GeSe monolayer contacted by IrTe₂ by ML-r²SCAN+rVV10 => unrelaxed work of separation 0.40 J/m²
HfS₂ monolayer contacted by Au(110) by ML-r²SCAN+rVV10 => unrelaxed work of separation 0.72 J/m²
Sb₂Te₃ monolayer contacted by Os(0001) by ML-r²SCAN+rVV10 => unrelaxed work of separation 2.02 J/m²
SnO monolayer contacted by Cu(110) by ML-r²SCAN+rVV10 => unrelaxed work of separation 1.23 J/m²
α-In₂Se₃ monolayer (tetrahedral In down) contacted by TaSe₂ by ML-r²SCAN+rVV10 => unrelaxed work of separation 0.24 J/m²
SnO monolayer contacted by Ta(111) by ML-r²SCAN+rVV10 => unrelaxed work of separation 2.27 J/m²
arsenene monolayer contacted by Pd(110) by ML-r²SCAN+rVV10 => unrelaxed work of separation 2.64 J/m²
GaS monolayer contacted by ZrC(100) by ML-r²SCAN+rVV10 => unrelaxed work of separation 0.50 J/m²
α-In₂Se₃ monolayer (tetrahedral In down) contacted by NbS₂ by ML-r²SCAN+rVV10 => unrelaxed work of separation 0.26 J/m²
phosphorene monolayer contacted by Re(0001) by ML-r²SCAN+rVV10 => unrelaxed work of separation 3.81 J/m²
PtS₂ monolayer contacted by Bi(0001) by ML-r²SCAN+rVV10 => unrelaxed work of separation 0.33 J/m²
GaS monolayer contacted by As(0001) by ML-r²SCAN+rVV10 => unrelaxed work of separation 0.22 J/m²
BiOBr monolayer contacted by Ta(110) by ML-r²SCAN+rVV10 => unrelaxed work of separation 0.65 J/m²
InSe monolayer contacted by Ta₂Se by ML-r²SCAN+rVV10 => unrelaxed work of separation 0.30 J/m²
BiOI monolayer contacted by IrO₂(110) by ML-r²SCAN+rVV10 => unrelaxed work of separation 0.72 J/m²
WS₂ monolayer contacted by ZrTe₂ by ML-r²SCAN+rVV10 => unrelaxed work of separation 0.27 J/m²